Rough figures, taken from calculations and perturbed at random

Compound & Space group & Case & Functional & Remark & Result \\
\hline
alpha-GaN & - & V_Ga–F_i & approximate HSE06 & v_Ga–F_i can rearrange into a lower defect; F_i can rearrange into a lower defect & association energy ((V_Ga–F_i)^{2-} from V_Ga^{-} + F_i^{-}, positive if bound) 0.98 eV \\
HfO2 & Pca21 & La on Hf's site next to Si on Hf's site & approximate HSE06 & the host may rearrange around La_Hf–Si_Hf(+1) & (+/0) thermodynamic transition level above the valence band edge 0.32 eV \\
monoclinic ZrO2 & P21/c & Ta on Zr's site next to a vacancy of O & approximate HSE06 & - & association energy ((Ta_Zr–V_O)^{3+} from Ta_Zr^{+} + V_O^{2+}, positive if bound) -0.54 eV \\
diamond cubic Si & Fd-3m & N_Si defect & approximate HSE06 & - & (0/-) thermodynamic transition level above the valence band edge 0.33 eV \\
alpha-quartz SiO2 & P3221 & C on O's site next to Hf on Si's site & approximate HSE06 & C_O–Hf_Si(+4) can rearrange into a lower defect; C_O–Hf_Si(+4) has rearranged away from the named sites; C_O–Hf_Si(+4) may not be converged; C_O–Hf_Si(+3) has rearranged away from the named sites; C_O–Hf_Si(+3) may not be converged; the host may rearrange around C_O–Hf_Si(+3); the host may rearrange around C_O–Hf_Si(+4) & (4+/3+) thermodynamic transition level above the valence band edge 0.4 eV \\
4H-SiC & - & F_C–Sc_Si & approximate HSE06 & - & (0/-) thermodynamic transition level above the valence band edge 2.12 eV \\
θ-Al2O3 & C2/m & N_O–V_O & approximate HSE06 & - & association energy (neutral pair from neutral constituents, positive if bound) 1.56 eV \\
HfZrO4 (hafnium zirconium oxide) & Pc & N_O–Y_Hf, an ordered alloy & approximate HSE06 & N_O–Y_Hf(+1) is lower with its parts further apart & association energy ((N_O–Y_Hf)^{+} from N_O^{2+} + Y_Hf^{-}, positive if bound) 0.49 eV \\